Neural-network predictions (not simulated directly):

When Cu on the Te site in Cs1 Cu1 Te2 Zn1 in I4̄m2 (at the allowed chemical potentials that minimize its formation energy) is calculated with ML-r2SCAN with HSE06 band edges (remark: further charges may be stable), the formation energy with Fermi level at valence band top (charge 0) is 2.21 eV.
We ran ML-r2SCAN with HSE06 band edges on Cr substituting for Cu in Cu2 S3 Si1 in Cmc2₁ (at the allowed chemical potentials that minimize its formation energy) (remark: further charges may be stable) and found that its formation energy with Fermi level at valence band top (charge 0) is 1.78 eV.
We ran ML-r2SCAN with HSE06 band edges on Er substituting for Ni in ordered NiGa₀.₅Al₀.₅SeS in Pm (at the allowed chemical potentials that minimize its formation energy) (remark: further charges may be stable) and found that its formation energy with Fermi level at valence band top (charge 0) is 2.65 eV.
When La vacancy in La2S3 in C2/m (in the growth that favours it most) is calculated with ML-r2SCAN+rVV10 with HSE06 band edges (remark: further charges may be stable), the formation energy with Fermi level at valence band top (charge 0) is 3.16 eV.
We ran ML-r2SCAN+rVV10 with HSE06 band edges on Sb on the As site in chalcopyrite GaSb₀.₅As₀.₅ (at the allowed chemical potentials that minimize its formation energy) (remark: further charges may be stable) and found that its formation energy with Fermi level at valence band top (charge 0) is 0.03 eV.
We ran ML-r2SCAN with HSE06 band edges on Sm substituting for Tb in Bi2 Br1 O4 Tb1 in P4/mmm (at the allowed chemical potentials that minimize its formation energy) (remark: further charges may be stable) and found that its formation energy with Fermi level at valence band top (charge 0) is 0.00 eV.
When a P vacancy in Al1 La2 P3 in Pnma (at the allowed chemical potentials that minimize its formation energy) is calculated with ML-r2SCAN with HSE06 band edges (remark: further charges may be stable), the formation energy with Fermi level at valence band top (charge 0) is 0.61 eV.
We ran ML-r2SCAN with HSE06 band edges on F substituting for O in O4 Sn1 Sr2 in Cmmm (at the allowed chemical potentials that minimize its formation energy) (remark: further charges may be stable) and found that its formation energy with Fermi level at valence band top (charge 0) is 1.56 eV.
We ran ML-r2SCAN with HSE06 band edges on a Cu vacancy in Cu1 In1 S2 in I4̄2d (at the allowed chemical potentials that minimize its formation energy) (remark: further charges may be stable) and found that its formation energy with Fermi level at valence band top (charge 0) is 0.75 eV.
When Li on Cd's site in MgCdGe2As4 in I-4 (in the growth that favours it most) is calculated with ML-r2SCAN+rVV10 with HSE06 band edges (remark: further charges may be stable), the formation energy with Fermi level at valence band top (charge 0) is 0.99 eV.
When Dy on the Se site in Dy1 Mg1 Na1 Se3 in P2₁/c (at the allowed chemical potentials that minimize its formation energy) is calculated with ML-r2SCAN+rVV10 with HSE06 band edges (remark: further charges may be stable), the formation energy with Fermi level at valence band top (charge 0) is 3.94 eV.
We ran ML-r2SCAN+rVV10 with HSE06 band edges on Al on the Y site in Ag2 Al1 Te4 Y1 in I4̄ (at the allowed chemical potentials that minimize its formation energy) (remark: further charges may be stable) and found that its formation energy with Fermi level at valence band top (charge 0) is 0.21 eV.
We ran ML-r2SCAN with HSE06 band edges on Si substituting for Ga in ordered Sc₀.₂₅Ga₀.₇₅N in Cm (at the allowed chemical potentials that minimize its formation energy) (remark: further charges may be stable) and found that its formation energy with Fermi level at valence band top (charge 0) is 0.81 eV.
When Pa on the K site in Cl6 K1 Li1 Pa1 in P3̄1c (at the allowed chemical potentials that minimize its formation energy) is calculated with ML-r2SCAN+rVV10 with HSE06 band edges (remark: further charges may be stable), the formation energy with Fermi level at valence band top (charge 0) is 2.53 eV.
When a H interstitial in Be1 Hg2 Te3 in Cmc2₁ (at the allowed chemical potentials that minimize its formation energy) is calculated with ML-r2SCAN with HSE06 band edges (remark: further charges may be stable), the formation energy with Fermi level at valence band top (charge 0) is 2.20 eV.
When Eu on Sc's site in ScAuSn in F-43m (in the growth that favours it most) is calculated with ML-r2SCAN with HSE06 band edges (remark: further charges may be stable), the formation energy with Fermi level at valence band top (charge 0) is 0.78 eV.